A machine-learned model estimated all of the following values to approximate the stated functional; they are not calculations or measurements. Some random noise has been added.

The ML-predicted r2SCAN meta-GGA functional places the segregation energy (negative when the best interface site is more stable than a site inside the semiconductor) for H at an interstitial site at the plane of contact between La and SiGe(110) (remark: an idealized interface) at -1.5 eV.
For an extra Hf atom between lattice sites placed at the Y₂Au-on-SiGe(100) interface (remark: an idealized interface), the best-site segregation energy (interface minus semiconductor interior) expected from ML-predicted r2SCAN meta-GGA is -1.8 eV.
The interstitial-to-cluster binding energy that ML-predicted HSE06 hybrid DFT assigns to the complex formed when Al at an interstitial site joins a complex of one vacancy and three N on adjoining lattice sites in Si (remark: all defects neutral) is 2.88 eV.
Here the interfacial work of separation for Pt(111) deposited over B at an areal density of 8.9 nm^-2 on Nb₂O₅(111) (remark: this method failed a lab check: a work of adhesion's change between two substrates) is given by ML-predicted r2SCAN+rVV10 as 1.7 J/m2.
For reference, the ML-predicted r2SCAN meta-GGA interface segregation energy for interstitial Pd at the plane of contact between HfNi₂Si₂ and Si(100) (remark: an idealized interface) is -2.0 eV.
When Rh(111) on β-gallia-structured Ga₂O₃(100) with 8.5e14 atoms/cm² of N between them (remark: this method failed a lab check: a work of adhesion's change between two substrates) is treated with ML-predicted r2SCAN+rVV10, the work of adhesion (energy per area to part the interface into relaxed surfaces, leaving the impurity where the energy is lower) is about 0.59 J/m2.
The short answer is that the ML-predicted HSE06 hybrid DFT interstitial-to-cluster binding energy for F at an interstitial site trapped by the dopant-decorated vacancy Be3V in diamond-cubic germanium (#227) (remark: all defects neutral) is 3.3 eV.
